These calculated values have been blurred a little, so none is exact

formula & symmetry & case & theory & remark & result \\
\hline
alpha-quartz SiO2 & - & N_O substitutional defect next to the Al_Si substitutional defect & approximate HSE06 & - & E(-1/-2) − E_VBM 5.69 eV \\
HfO2 & Pca21 & C on O's site next to Si on Hf's site & approximate HSE06 & - & +2/+1 level relative to the VBM 3.19 eV \\
wurtzite GaN & - & As_N-Li_Ga complex & approximate HSE06 & As_N–Li_Ga can rearrange into a lower defect & E(0/-1) − E_VBM 1.56 eV \\
α-Al2O3 & - & La on Al's site next to Zr on Al's site & approximate HSE06 & - & transition level for +3/+2 relative to the VBM -0.91 eV \\